Neither calculated nor measured, every value below is a machine-learned model's estimate of what the named method would find. Some random noise has been added.

This section concerns a defect pair in monolayer WSe2 with the Se monovacancy next to Mg on the W sublattice, whose pair stabilization energy (energy saved by combining two neutral defects into a neutral complex) in ML-HSE06 is 1.3 eV.
In this work, the neutral-pair binding energy for the As-on-O substitution immediately neighbouring an interstitial Sc atom in ZrO2 (P21/c) at the ML-HSE06 level is 3.3 eV.
With exchange and correlation described by ML-HSE06, the binding energy (cost of moving the two defects far apart, all species neutral) for the O vacancy immediately neighbouring F occupying one O site in TiO2 (P42/mnm) is -0.1 eV.
Note that the ML-HSE06 defect-pair binding energy (all species neutral, positive for attraction) for the 1NN complex of the Na_N substitutional defect with the Si vacancy in orthorhombic Si2N2O is 5.5 eV.
For an interstitial Pd atom paired with substitutional Bi on the Si site at nearest-neighbour distance in hafnon, HfSiO4, ML-HSE06 gives the binding energy (neutral pair relative to its separate neutral parts, positive if bound) as 2.02 eV.
The value we adopt for the ML-HSE06 neutral complex binding energy of the nearest-neighbour pair of Co at an interstitial site and Cl occupying one O site in tetragonal SrTiO3 is 0.2 eV.
As for the first-neighbour pair formed by B at an interstitial site and Bi at a site normally held by O in cuprite Cu2O, the neutral binding energy (referenced to the two isolated neutral defects, positive if pairing is favoured) with ML-HSE06 comes out at 0.5 eV.
